Rough figures, taken from calculations and perturbed at random

beta-trisilicon tetranitride, B(Si)–Mg(Si) pair by approximate HSE06 => transition level below conduction band (-2/-3) 3.17 eV
monoclinic ZrO2 (P21/c), Y on Zr's site next to interstitial F by approximate HSE06 (remark: Y_Zr–F_i(0) can rearrange into a lower defect; the host may rearrange around Y_Zr–F_i(0); Y_Zr–F_i can rearrange into a lower defect) => transition level below conduction band (0/-2) 3.03 eV